Task: estimate the ML-r2SCAN with hybrid band edges result for Ge₇Sn covered by La₀.₈Ta₀.₂O₁.₇ (remark: a learned potential made the glass; this method failed a lab check).
Answer: conduction band offset (La₀.₈Ta₀.₂O₁.₇ relative to Ge₇Sn) 3.22 eV

Task: estimate the ML-r2SCAN with hybrid band edges result for SiGe covered by B₀.₇Ga₀.₃O₁.₅ (remark: a learned potential made the glass; this method failed a lab check).
Answer: conduction band offset (B₀.₇Ga₀.₃O₁.₅ relative to SiGe) 2.26 eV

Q: What does ML-r2SCAN with hybrid band edges give for amorphous Si0.7Nb0.3O2.15 on InGaAs2 (remark: a learned potential made the glass; this method failed a lab check)?
A: The conduction band offset (Si₀.₇Nb₀.₃O₂.₁₅ relative to InGaAs₂) is 2.54 eV.

Q: What does ML-r2SCAN with hybrid band edges give for GaN covered by B₀.₈Al₀.₂O₁.₅ (remark: a learned potential made the glass; this method failed a lab check)?
A: The conduction band offset (B₀.₈Al₀.₂O₁.₅ relative to GaN) is 4.51 eV.